{"formula": "LaZn4/Ge (001)", "xc": "ML-r²SCAN", "γ_int [J/m2]": 0.13}
{"formula": "RhTe/CdS (10-10)", "xc": "ML-r²SCAN", "γ_int [J/m2]": 0.54}
{"formula": "MgEr/InAlP2 (001)", "xc": "ML-r²SCAN", "γ_int [J/m2]": -1.68}
{"formula": "ScFe2/Ga2AsP (110)", "xc": "ML-r²SCAN", "γ_int [J/m2]": 0.58}
{"formula": "Ru2B3/Si (001)", "xc": "ML-r²SCAN", "γ_int [J/m2]": 1.02}
{"formula": "MoAl5/GaAs (110)", "xc": "ML-r²SCAN", "γ_int [J/m2]": 1.09}
{"formula": "PdSn3/AlGaAs2 (110)", "xc": "ML-r²SCAN", "γ_int [J/m2]": 0.69}
{"formula": "PPb/BP (110)", "xc": "ML-r²SCAN", "γ_int [J/m2]": 1.48}